Approximate values from a learned model for known or invented materials (not simulated directly):

La3Zr on amorphous HfO2 by ML-r2SCAN (remark: a learned potential made the glass) → W_sep (unrelaxed) 3.2 J/m²
junction between Si0.0625Ge0.9375 and Si0.875Ge0.125, pseudomorphic on Si(001) by ML-HSE06 with spin–orbit coupling (remark: this method failed a lab check) → hole barrier from Si0.0625Ge0.9375 into Si0.875Ge0.125 0.9 eV
Ge(111)–TiB2 interface by ML-r2SCAN → areal energy density of the interface 2.2 J/m²
NaLiSnO3 (C2/m) by ML-r2SCAN → electron band mass 0.4 m₀
monoclinic PdLa3Ir (C2/m, No. 12) by ML-r2SCAN → predicted E_gap 0.0 eV
LaRu2P2 (I4/mmm), (001) surface by an ML model of the study of adsorption in HSE06 (starting from r2SCAN's structures) → F adsorption energy (HSE06) -2.4 eV
triclinic Ba6HfTe6Se2 (P1, No. 1) by ML-HSE06 → electronic part of the relative permittivity (εel) 5.5
hexagonal Zn (P63/mmc, No. 194), isolated Pd impurity by ML-r2SCAN → enthalpy of solution from the pure element -0.8 eV
tetragonal SrZnS2 (P-421c, No. 114), F substitutional on S by ML-HSE06 (remark: further charges may be stable) → (+/0) charge transition level above the VBM 2.6 eV
orthorhombic Hf2Zr2Mn2P3W3O24 (Pmn21, No. 31) by ML-r2SCAN+U → electron band mass 5 m₀
junction between Ca0.5Pb0.5Zr0.25Ti0.75O3 and SrZrO3, pseudomorphic on PbHf0.25Ti0.75O3(001) by an ML model of a dielectric-dependent hybrid with spin–orbit coupling (remark: this method failed a lab check) → electron barrier from Ca0.5Pb0.5Zr0.25Ti0.75O3 into SrZrO3 1.7 eV
orthorhombic Rb2MgGe (Cmcm, No. 63) by ML-HSE06 → predicted E_gap 0.4 eV
melt-quenched amorphous SnO2-MgO-ZnO-WO3 (23 mol% MgO, 6 mol% ZnO and 4 mol% WO3, balance SnO2) by ML-r2SCAN+rVV10 (remark: a learned potential made the glass) → Young's modulus E 124 GPa
film of Co(0001) on RuO2(101) by ML-r2SCAN+rVV10 (remark: this method failed a lab check) → W_sep 2.8 J/m²
ZnMnSiO4 (Cmcm), (001) surface, from the bulk band edges by ML-HSE06 → ionization potential 6.2 eV
cubic Cr4GeS8(110) slab (F-43m, No. 216) by ML-r2SCAN+rVV10 → surface energy per unit area 0.8 J/m²